Machine-learning estimates for materials that may not exist (not calculations):

Within ML-r²SCAN, orthorhombic IrMgIn (space group Imma, #74) is found to have a shear modulus of 58 GPa.
Within ML-r2SCAN+rVV10, monoclinic Co2Ca8Te5 (space group C2, #5) is found to have a shear modulus of 21.9 GPa.
Within ML-r²SCAN, orthorhombic Ba6Al10NiSn2Pd9 (space group Cmm2, #35) is found to have a shear modulus of 24.4 GPa.
Within ML-PBEsol, La3IrGa (space group P-1) is found to have a shear modulus of 15.0 GPa.
monoclinic NiGe4O8 (space group C2/m, #12) was studied in ML-r2SCAN+U, where its shear modulus equals 77 GPa.
Within ML-r2SCAN+rVV10, NaLa2AlGeTe6S (space group Cc) is found to have a shear modulus of 15.3 GPa.
Within ML-r²SCAN, trigonal Zr2PtAu3Ta2 (space group P3m1, #156) is found to have a shear modulus of 61 GPa.
Within ML-PBEsol, Mn2Zn6NiAu8 (space group I4/mmm) is found to have a shear modulus of 30.0 GPa.
Sc3Ta2Ti4N8 (space group P-31m) was studied in ML-PBEsol, where its shear modulus equals 176 GPa.
Within ML-r²SCAN, cubic yttrium disilicide (space group P4332, #212) is found to have a shear modulus of 22.9 GPa.
Within ML-r²SCAN, tetragonal AuCuAl2S4 (space group I-42m, #121) is found to have a shear modulus of 27.3 GPa.
hexagonal CuFeAl (space group P63/mmc, #194) was studied in ML-r²SCAN, where its shear modulus equals 65 GPa.
Within ML-r²SCAN, trigonal LaCu2AgNi2 (space group P-3m1, #164) is found to have a shear modulus of 40.7 GPa.
Within ML-r2SCAN+rVV10, triclinic KSrTlCdSb2Br12 (space group P-1, #2) is found to have a shear modulus of 6.9 GPa.
triclinic KRbSnS3 (space group P1, #1) was studied in ML-PBEsol, where its shear modulus equals 6.6 GPa.
Within ML-r²SCAN, orthorhombic LaCaAl (space group Imm2, #44) is found to have a shear modulus of 23.1 GPa.
Sr2In2Sn2P (space group C2/m) was studied in ML-r²SCAN, where its shear modulus equals 16.1 GPa.
monoclinic Sr2HgAsP (space group P2/c, #13) was studied in ML-r²SCAN, where its shear modulus equals 23.3 GPa.
triclinic AsSn3Se5 (space group P1, #1) was studied in ML-r2SCAN+rVV10, where its shear modulus equals 13.5 GPa.
rhombohedral Cs2Pd3RhTe6 (space group R-3m, #166) was studied in ML-r2SCAN+rVV10, where its shear modulus equals 13.1 GPa.
Within ML-PBEsol, monoclinic Li6Np2CuTe12W3 (space group P21/m, #11) is found to have a shear modulus of 17.5 GPa.
Ba3Ta9C8N4 (space group Pbcm) was studied in ML-r²SCAN, where its shear modulus equals 101 GPa.
orthorhombic NbCu3 (space group Cmcm, #63) was studied in ML-r²SCAN, where its shear modulus equals 60 GPa.
orthorhombic RhMgInGa (space group Pmmm, #47) was studied in ML-r²SCAN, where its shear modulus equals 38.6 GPa.
monoclinic Ti24FeNi3C16 (space group C2/m, #12) was studied in ML-r²SCAN, where its shear modulus equals 108 GPa.
orthorhombic Zn2HfO4 (space group Pbca, #61) was studied in ML-r²SCAN, where its shear modulus equals 61 GPa.
Within ML-r²SCAN, tetragonal Ti8FeIr3Pd4 (space group I4cm, #108) is found to have a shear modulus of 58 GPa.
LaInP4Se9 (space group R3m) was studied in ML-r2SCAN+rVV10, where its shear modulus equals 11.5 GPa.
SnGe2Si (space group I-42d) was studied in ML-r²SCAN, where its shear modulus equals 48.6 GPa.
Within ML-r2SCAN+rVV10, cubic TmAgSn (space group F-43m, #216) is found to have a shear modulus of 44.7 GPa.
Within ML-r²SCAN, tetragonal SrHg2Cd9 (space group I41/amd, #141) is found to have a shear modulus of 18.7 GPa.
Within ML-r2SCAN+rVV10, monoclinic Tl2Cd3Ga3S14 (space group Pm, #6) is found to have a shear modulus of 13.6 GPa.